ML estimates for known or invented materials (not first-principles results)

Crystal, Functional, Remark, Result
GaAs0.6875Sb0.3125/InAs0.4375N0.5625 on AlAs0.25Sb0.75(001), ML-HSE06 + SOC, this method failed a lab check, band offset VBM(GaAs0.6875Sb0.3125) − VBM(InAs0.4375N0.5625) 0.42 eV
Si0.46875Ge0.53125/Al0.4375Ga0.5625As on Si(001), ML-HSE06 + SOC, this method failed a lab check, band offset VBM(Si0.46875Ge0.53125) − VBM(Al0.4375Ga0.5625As) 0.33 eV